Surrogate-model predictions

According to estimated r²SCAN+rVV10, TaIr$_{3}$(100) (Pm$\bar{3}$m)/Mg$_{3}$NF$_{3}$(100) (Pm$\bar{3}$m) (remark: this method failed a lab check: work of separation) has an interface separation energy of 1.9 J m⁻².

At the estimated r²SCAN+rVV10 level, P63/mmc AuSn(10-10) on Pnma Sn2S3(001) (remark: this method failed a lab check: work of separation) shows an interface separation energy of 0.4 J m⁻².

At the estimated r²SCAN+rVV10 level, I-42d CdSnAs2(101) on P3121 BaZnO2(10-10) shows an interface separation energy of 1 J m⁻².

According to estimated r²SCAN+rVV10, NbAs(001) (I4$_{1}$md)/La$_{2}$Sn$_{2}$O$_{7}$(100) (Fd$\bar{3}$m) (remark: this method failed a lab check: work of separation) has an interface separation energy of 3.3 J m⁻².

At the estimated r²SCAN+rVV10 level, Nb$_{2}$B$_{3}$(010) (Cmcm)/YGe(010) (Cmcm) shows an interface separation energy of 3 J m⁻².

At the estimated r²SCAN+rVV10 level, Ti$_{2}$O(0001) (P$\bar{3}$m1)/ZrRu(111) (Pm$\bar{3}$m) shows an interface separation energy of 5 J m⁻².

At the estimated r²SCAN+rVV10 level, Nb(110) on O-ended PtCoO2(01−11) (delafossite structure) (remark: this method has passed no lab check, and failed one on pairs that react) shows a work of interfacial separation per unit area of 4.3 J m⁻².

At the estimated r²SCAN+rVV10 level, Nb$_{3}$S$_{4}$(10$\bar{1}$0) (P6$_{3}$/m)/Co(110) (Fm$\bar{3}$m) shows an interface separation energy of 2.2 J m⁻².